1. non-crystalline silicon aluminum boron lanthanum oxynitride (Si$_{0.57}$Al$_{0.33}$B$_{0.07}$La$_{0.03}$O$_{0.874}$N$_{0.607}$): ML-r2SCAN+rVV10 (remark: a learned potential made the glass) volumetric mass density 3.0 g cm⁻³
2. ScAgMg (I4mm): ML-r²SCAN formation energy -0.2 eV per atom
3. amorphous La61Zr15Al13Hf11 oxide: ML-r2SCAN+rVV10 (remark: a learned potential made the glass) formation energy relative to the pure elements -3.7 eV per atom
4. Cu(100)/1L α-In$_2$Se$_3$ (octahedral In down) junction: ML-r2SCAN+rVV10 rigid work of separation 1.6 J/m^2
5. trigonal Si$_3$N$_4$(10$\bar{1}$0) deposited on half-Heusler TaRuSb(100): ML-r2SCAN+rVV10 (remark: this method failed a lab check) work of separation (WoS) 2.6 J/m^2
6. HfAl$_2$BeN$_4$ (102) (I$\bar{4}$2m), from the bulk band edges: ML-HSE06 IP 6.0 eV
7. CuNdS$_2$ (P2$_1$/c), nickel on the copper site: ML-HSE06 (remark: further charges may be stable; 4f levels left out) transition level ε(+1/0) measured from the VBM 0.7 eV
8. WAgSbO$_6$ (P$\bar{3}$1c): ML-r²SCAN r2SCAN electronic dielectric constant 5.0
9. Cu(111)/Mo-terminated MoC(0001) stack: ML-r2SCAN+rVV10 (remark: this method failed a lab check) interfacial cleavage energy 4.0 J/m^2
10. BaIn2O4 (P21/c), (001) surface, from the bulk band edges: ML-r²SCAN IP 5.4 eV
11. NdBa$_3$HO$_4$ (112) (I4/mcm), from the bulk band edges: ML-r²SCAN (remark: 4f levels left out) IP 2.7 eV
12. BiRh$_2$Sb (P2$_1$/c): ML-r²SCAN B$_0$ 135 GPa
13. amorphous La75Sb25 oxynitride with 24% N: ML-r²SCAN (remark: a learned potential made the glass) estimated electronic gap counting tail states 2.6 eV
14. NbSn$_2$/CdS(0001) Schottky contact: ML-r²SCAN interface energy 0.4 J/m^2
15. HfAlCuS$_4$ (Imma): ML-HSE06 optical permittivity ε$_{opt}$ 7.5
16. GaIr$_5$Ti$_4$ (Pmmm): ML-r²SCAN estimated band gap 0.0 eV